Formula; Space group; System; Theory; Remark; Result
Au8ZnGa2(010); P-1; -; ML-DFT-r2SCAN; -; WF 4.77 eV
GeP2S7; P63/m; Ir on Ge's site, in the growth that favours it most; ML-r2SCAN with HSE06 band edges; further charges may be stable; defect formation enthalpy with the Fermi energy at midgap 1.14 eV
CaNiIn3; Pmma; -; ML-r2SCAN+rVV10; -; bulk modulus 65 GPa
Fe31Ge; Fm-3m; -; ML-DFT-r2SCAN; -; modulus of rigidity (G) 62 GPa
LiTlThCl6; P-31c; -; ML-r2SCAN+rVV10; -; modulus of rigidity (G) 7.8 GPa
LiZr2Bi3; P-4m2; -; ML-r2SCAN+rVV10; -; Drude plasma energy ħΩ_p 3.48 eV
Cu3PtO4; Pmmm; -; ML-r2SCAN+U; -; modulus of rigidity (G) 32.7 GPa
Hg2CdZnS4(001); I-42m; from the bulk band edges; ML-DFT-r2SCAN; -; IP 5.70 eV
NiGe/ZnSe(001) stack; -; -; ML-DFT-r2SCAN; -; interfacial energy 1.33 J/m²
Sn(100) on top of CaMoO4(001); -; -; ML-r2SCAN+rVV10 with HSE06 band edges; -; n-SBH 0.61 eV
amorphous Cu28Co60P12; -; -; ML-DFT-r2SCAN; "a learned potential made the glass; the modulus is about 15% above a fully relaxed glass's"; modulus of elasticity 133 GPa
Sr2SnO4(101); I4/mmm; -; ML-DFT-PBEsol; -; surface energy per unit area 1.06 J/m²